Surrogate-model predictions

[ML-estimated r2SCAN+rVV10] TiAlN₂(001) [rock salt (100)] on top of PdS(001) (remark: this method failed a lab check: work of separation): work of separation = 2.6 J/m²
[ML-estimated r2SCAN+rVV10] PtSn(101̄1) on top of Co₂AlSi₂(0001): work of separation = 2.7 J/m²
[ML-estimated r2SCAN+rVV10] KPrS₂(0001) on top of tetragonal BaTiO₃(110): work of separation = 0.4 J/m²
[ML-estimated r2SCAN+rVV10] SrRuO₃(010) on top of HoRh(110): work of separation = 4.5 J/m²
[ML-estimated r2SCAN+rVV10] Nb₃Te(111) on top of Hf₂Te(100): work of separation = 2.3 J/m²
[ML-estimated r2SCAN+rVV10] C2/m Ni3Sn4(20-1) on Fm-3m Pt(100): work of separation = 3.6 J/m²
[ML-estimated r2SCAN+rVV10] Ca₂SnO₄(010) on top of BaO(100): work of separation = 1.2 J/m²
[ML-estimated r2SCAN+rVV10] Sb(0001)/TaN-terminated Ta₂N(101̄1) interface (remark: this method has passed no lab check, and failed one on pairs that react): work of separation = 1.5 J/m²
[ML-estimated r2SCAN+rVV10] hexagonal GaN(101̄0) on top of Sr₂Si(001): work of separation = 1.5 J/m²
[ML-estimated r2SCAN+rVV10] LaGa₂(0001) on top of KAs(010) (remark: this method failed a lab check: work of separation): work of separation = 0.6 J/m²
[ML-estimated r2SCAN+rVV10] Pnma Ru4Si3(001) on I-42d MgGeP2(110) (remark: this method failed a lab check: work of separation): work of separation = 2.5 J/m²
[ML-estimated r2SCAN+rVV10] Cs(110) on top of PdAs₂(100): work of separation = 1.1 J/m²
[ML-estimated r2SCAN+rVV10] Pm-3m LaZn(110) on Fm-3m LuS(100): work of separation = 1.3 J/m²
[ML-estimated r2SCAN+rVV10] Gd₂BiO₂(103) on top of TaP(001): work of separation = 2.9 J/m²
[ML-estimated r2SCAN+rVV10] Dy(101̄0) on top of ThSe(100): work of separation = 1.4 J/m²
[ML-estimated r2SCAN+rVV10] ZnSe(110) on top of rhombohedral CuAlO₂(011̄2): work of separation = 0.4 J/m²
[ML-estimated r2SCAN+rVV10] Ir₃Si(101) on top of Ta₂GaC(0001): work of separation = 6.5 J/m²
[ML-estimated r2SCAN+rVV10] P-421m BaTe3(001) on F-43m BeTe(100): work of separation = 1.1 J/m²
[ML-estimated r2SCAN+rVV10] CaAgP(101̄0) on top of hexagonal CdS(101̄0): work of separation = 1.5 J/m²
[ML-estimated r2SCAN+rVV10] Sr(001)/NiGe(011) interface (remark: this method has passed no lab check, and failed one on pairs that react): work of separation = 2.1 J/m²
[ML-estimated r2SCAN+rVV10] Cu₂SnTe₃(010) on top of Ta(100): work of separation = 2.9 J/m²
[ML-estimated r2SCAN+rVV10] P4/mcc TaTe4(100) on Fm-3m Al(111): work of separation = 0.6 J/m²
[ML-estimated r2SCAN+rVV10] Pm-3m TbMg(100) on Fm-3m MnS(100) (remark: this method failed a lab check: work of separation): work of separation = 2.1 J/m²
[ML-estimated r2SCAN+rVV10] VB(010) on top of TbTe(100): work of separation = 2.5 J/m²